Surrogate-model predictions

Within ML-r2SCAN+rVV10, the cubic Nb₃Ge(111)/full-Heusler Co₂MnSn(111) interface is found to have a work of separation W_sep of 4.84 J/m^2.
Pm-3m Ni3Si(111) on I4/mmm Pa(110) was studied in ML-r2SCAN+rVV10, where its work of separation W_sep equals 4.22 J/m^2.
CoSi₂(111) (fluorite structure) covered by La(111) was studied in ML-r2SCAN+rVV10 (remark: this method has passed no lab check, and failed one on pairs that react), where its work of separation W_sep equals 3.49 J/m^2.
Within ML-r2SCAN+rVV10, the cubic TaN(100)/cubic GeTe(100) interface (remark: this method failed a lab check: work of separation) is found to have a work of separation W_sep of 1.75 J/m^2.
Within ML-r2SCAN+rVV10, the hexagonal Ta₂GaC(0001)/ReO3-type ScF₃(110) interface (remark: this method failed a lab check: work of separation) is found to have a work of separation W_sep of 1 J/m^2.
Within ML-r2SCAN+rVV10, the tetragonal Pd₄Se(110)/tetragonal YSi₂(101) interface is found to have a work of separation W_sep of 3.88 J/m^2.
Within ML-r2SCAN+rVV10, the cubic CuCl(100)/TiO₂(112) [I4₁/amd] interface is found to have a work of separation W_sep of 0.81 J/m^2.
the tetragonal Zr₃Te(101)/face-centered cubic Th(110) interface was studied in ML-r2SCAN+rVV10, where its work of separation W_sep equals 2.3 J/m^2.
the cubic ScPd₃(111)/hexagonal WC(112̄0) interface was studied in ML-r2SCAN+rVV10, where its work of separation W_sep equals 4.16 J/m^2.
the hexagonal AlB₂(101̄1)/cubic VH₂(111) interface was studied in ML-r2SCAN+rVV10, where its work of separation W_sep equals 2.3 J/m^2.
Fd-3m YRh2(100) on Fm-3m ThP(100) was studied in ML-r2SCAN+rVV10, where its work of separation W_sep equals 2.6 J/m^2.
Within ML-r2SCAN+rVV10, the cubic NiAl(111)/hexagonal ZrB₂(112̄0) interface is found to have a work of separation W_sep of 3.98 J/m^2.
the hexagonal Co(101̄1)/cubic InSb(110) interface was studied in ML-r2SCAN+rVV10 (remark: this method failed a lab check: work of separation), where its work of separation W_sep equals 1.96 J/m^2.
Within ML-r2SCAN+rVV10, the ζ-Fe2N-type W₂C(101)/tetragonal CsAgO(110) interface (remark: this method failed a lab check: work of separation) is found to have a work of separation W_sep of 0.89 J/m^2.
NbSi₂(112̄1) (C40 structure) covered by Zn(0001) was studied in ML-r2SCAN+rVV10 (remark: this method has passed no lab check, and failed one on pairs that react), where its work of separation W_sep equals 2.24 J/m^2.
Al-terminated Ta₂AlC(0001) (211 MAX structure) covered by Hf(0001) was studied in ML-r2SCAN+rVV10 (remark: this method has passed no lab check, and failed one on pairs that react), where its work of separation W_sep equals 3.78 J/m^2.